Estimates, from a fitted model

# ML-estimated Debye temperature [K]; ML-estimated volume per atom [Å^3]; ML-estimated highest phonon frequency [wavenumbers]; ML-estimated total thermal conductivity [W/(m K)]
SnAg2SrS4 = 196, 24, 350, 0.63
PdFe5 = 389, 12.7, 300, 58
SrAl0.88As0.12Ge = 259, 25, 360, 8.9
MgIrYb (Pnma) = 201, 20, 270, 16.6
Rh2BaSi2 = 296, 20, 390, 22.7
Ni6Ir6C = 352, 12.1, 430, 20.0
Nd3MgGe5 = 291, 22, 270, 8.2
Zr0.85Ge0.15Te1.58Se0.39 = 189, 28, 250, 1.33
Cr2ScSiN = 571, 12.4, 590, 9.1
Li5In2 = 282, 18.7, 380, 33.8
Pt2Au = 219, 15.6, 170, 65
Br2O5 = 222, 15.9, 890, 2.19
DyGe2Li = 303, 19.2, 330, 13.1
Sn2Sr3As4 = 243, 29, 220, 1.30
Fe4LaGe12 = 381, 16.3, 300, 3.88
Co3Ru4BaO12 = 465, 10.8, 680, 3.27